{"formula": "NaTiGaSi2P4O18", "sg": "Immm, no. 71", "xc": "ML-r²SCANh", "ε(0)": 8.6}
{"formula": "LiPrO2", "sg": "P2_1/c, no. 14", "case": "Fe-on-Li substitution", "xc": "ML-DD-RSH-CAM", "remark": "further charges may be stable; 4f levels left out", "(0/-1) thermodynamic transition level above the valence band edge [eV]": 5.72}
{"formula": "amorphous Hf–Zr–Sr–O–N (16.3 at.% Hf, 15.9 at.% Zr, 10.7 at.% Sr, 21.1 at.% O and 36 at.% N)", "xc": "ML-r²SCAN with HSE06's shift", "remark": "a learned potential made the glass; this method failed a lab check", "predicted Eg (Tauc) [eV]": 2.94}
{"formula": "Li4Br15Cl5", "sg": "P2_1/c, no. 14", "xc": "ML-r²SCAN+rVV10", "hole effective mass [m₀]": 3.5}
{"formula": "TiTaWRh", "sg": "F-43m, no. 216", "xc": "ML-r2SCAN", "K0 [GPa]": 238}
{"formula": "NiSi on AlGaN2(10-10)", "xc": "ML-r2SCAN", "interface energy E_int [J m⁻²]": 1.62}
{"formula": "CsZnAs", "sg": "P-6m2, no. 187", "xc": "ML-TASK", "predicted E_gap [eV]": 1.23}
{"formula": "Sn2Co2S7", "sg": "I4_1/amd, no. 141", "xc": "ML-r²SCAN+U", "rigidity modulus [GPa]": 35.0}
{"formula": "CsSbTe2", "sg": "R3m, no. 160", "case": "Ba-on-Cs substitution", "xc": "ML-HSE06", "remark": "further charges may be stable", "(+1/0) thermodynamic transition level above the valence band edge [eV]": 1.10}
{"formula": "Mg2Sn2Sb3As", "sg": "C2, no. 5", "xc": "ML-HSE06", "predicted E_gap [eV]": 0.98}
{"formula": "LaAg3S3", "sg": "R-3, no. 148", "xc": "ML-HSE06, on the structure from HSEsol", "ε∞ (HSE06)": 6.44}
{"formula": "NiIn2Ga3", "sg": "C2/c, no. 15", "xc": "ML-r2SCAN", "Drude plasma energy ħΩ_p [eV]": 5.40}
{"formula": "bilayer VRuTe4", "xc": "ML-r²SCAN+rVV10", "remark": "this method failed a lab check", "W_sep [J m⁻²]": 0.383}
{"formula": "Pb5MnOs3O16", "sg": "P-1", "case": "(112) surface, from the bulk band edges", "xc": "ML-r²SCAN+U", "ionization energy [eV]": 5.53}
{"formula": "TaAlC2", "sg": "R-3m", "xc": "ML-r²SCAN+rVV10", "predicted E_gap [eV]": 0.00}
{"formula": "AlGa on amorphous ZrO2 with 7 O/nm² between them", "xc": "ML-r2SCAN", "remark": "a learned potential made the glass", "ideal work of separation with unrelaxed surfaces [J m⁻²]": 3.77}